Properties predicted by machine learning for possibly hypothetical materials (not simulated directly)

[ML-r2SCAN meta-GGA] Ti₂CuV (P4/mmm): mean sound velocity v_m = 3.20 km/s
[ML-r2SCAN meta-GGA] Au₃Ga₄Sc₂Li₃Se₄S₈ (P-1): highest LO phonon frequency at Γ = 413 1/cm
[ML-r²SCAN+U] ZnNi₃P₄O₁₄ (P2₁/c): hole effective mass along the c axis = 10.4 m_e
[ML-HSE06 hybrid DFT] SrGeN2 (I-42d): estimated E_g (with SOC) = 3.96 eV